Neural-network predictions for real and hypothetical materials (not first-principles results).

Formula & Symmetry & Case & Theory & Remark & Defect formation energy at mid-gap [eV] \\
\hline
KNaSc2S4 & I4/mmm & S vacancy, in the growth that favours it most & ML-r2SCAN+rVV10 with HSE06 band edges & further charges may be stable & -0.39 \\
Ca5Ga6O14 & #36 & Ag in an interstitial position (Ag_i), at the defect's most favorable μ limit & ML-r2SCAN with HSE06 band edges & further charges may be stable & 1.47 \\
natrotantite (Na2Ta4O11) & - & substitutional C on the O site (C_O), at the defect's most favorable μ limit & ML-r2SCAN with HSE06 band edges & further charges may be stable & 2.36 \\
Na3CrF5 & #8 & F vacancy (V_F), at the defect's most favorable μ limit & ML-r2SCAN with HSE06 band edges & further charges may be stable & 1.31 \\